Estimated by a model fitted to DFT

At the ML-predicted r2SCAN+rVV10 level, Pmmn RuB2(001) on I4/mmm Mn2Au(001) shows a work of separation of 3.93 J/m2.
According to ML-predicted r2SCAN+rVV10, cubic Mg₂Si(110)/orthorhombic CaBr₂(010) has a work of separation of 0.85 J/m2.
According to ML-predicted r2SCAN+rVV10, orthorhombic BaCl₂(100)/orthorhombic Rb₂S₅(001) has a work of separation of 0.28 J/m2.
According to ML-predicted r2SCAN+rVV10, cubic Fe₃Al(110)/tetragonal HfO₂(100) (remark: this method failed a lab check: work of separation) has a work of separation of 1.64 J/m2.
According to ML-predicted r2SCAN+rVV10, cubic K(110)/cubic TaN(100) has a work of separation of 0.52 J/m2.
At the ML-predicted r2SCAN+rVV10 level, Pm-3m VIr3(100) on P-3m1 PtSe2(0001) shows a work of separation of 2.33 J/m2.
According to ML-predicted r2SCAN+rVV10, Al₂O₃(100) (β-gallia structure) with a Pb(111) overlayer (remark: this method failed a lab check: a work of adhesion's change between two substrates) has a work of separation of 0.4 J/m2.
According to ML-predicted r2SCAN+rVV10, cubic HfMo₂(111)/tetragonal MoSi₂(001) has a work of separation of 4.73 J/m2.
According to ML-predicted r2SCAN+rVV10, hexagonal Ti₂AlN(0001)/cubic ScAl₃(100) has a work of separation of 3.96 J/m2.
According to ML-predicted r2SCAN+rVV10, Fm-3m Cu(110) on Pnma PtSi(101) has a work of separation of 2.87 J/m2.
At the ML-predicted r2SCAN+rVV10 level, Pm-3m SmRh(110) on R-3m B(11-20) (remark: this method failed a lab check: work of separation) shows a work of separation of 3.63 J/m2.
At the ML-predicted r2SCAN+rVV10 level, hexagonal Tm(0001)/cubic NaCl(100) (remark: this method failed a lab check: work of separation) shows a work of separation of 0.5 J/m2.
At the ML-predicted r2SCAN+rVV10 level, orthorhombic LaRh(001)/hexagonal MgTe(10-10) (remark: this method failed a lab check: work of separation) shows a work of separation of 1.2 J/m2.
According to ML-predicted r2SCAN+rVV10, orthorhombic Sr₃SiO(100)/cubic Sc₄C₃(110) has a work of separation of 1.56 J/m2.
At the ML-predicted r2SCAN+rVV10 level, cubic Ti₂C(110)/hexagonal AlB₂(10-11) shows a work of separation of 4.49 J/m2.
At the ML-predicted r2SCAN+rVV10 level, Im-3m Nb(110) on Cmcm LaRh(001) shows a work of separation of 2.9 J/m2.